Estimated by a model fitted to DFT

Formula  Functional  Remark  Interfacial work of separation [J/m2]
I4/mcm Co2B(110) on P-3m1 CaMg2N2(10-11)  ML-r²SCAN+rVV10  this method failed a lab check: work of separation  2.07
tetragonal MnPt(001)/orthorhombic PdS$_2$(001) interface  ML-r²SCAN+rVV10  this method failed a lab check: work of separation  2.16
cubic V$_3$Si(100)/hexagonal Ru(10$\bar{1}$1) interface  ML-r²SCAN+rVV10  -  5.72
hexagonal Ti(0001)/cubic NdMg$_2$(111) interface  ML-r²SCAN+rVV10  -  2.67
cubic PrB$_6$(111)/hexagonal PbI$_2$(0001) [4H polytype] interface  ML-r²SCAN+rVV10  this method failed a lab check: work of separation  0.27
monoclinic Pt$_5$Se$_4$(001)/hexagonal Pd$_2$Si(10$\bar{1}$0) interface  ML-r²SCAN+rVV10  -  2.03
hexagonal YCu$_5$(10$\bar{1}$0)/orthorhombic Cu$_2$HgSiS$_4$(010) interface  ML-r²SCAN+rVV10  this method failed a lab check: work of separation  1.67
orthorhombic VB(010)/orthorhombic CuTe(001) interface  ML-r²SCAN+rVV10  -  2.25
hexagonal Mg(10$\bar{1}$0)/rhombohedral B(01$\bar{1}$2) interface  ML-r²SCAN+rVV10  this method failed a lab check: work of separation  2.71
Fm-3m YH2(111) on P63/mmc Cd(10-11)  ML-r²SCAN+rVV10  -  1.37
Fm-3m TiC(100) on I-4 Cu2ZnGeTe4(001)  ML-r²SCAN+rVV10  this method failed a lab check: work of separation  1.16
monoclinic TaSe$_3$(001)/orthorhombic NdBO$_3$(101) interface  ML-r²SCAN+rVV10  this method failed a lab check: work of separation  0.51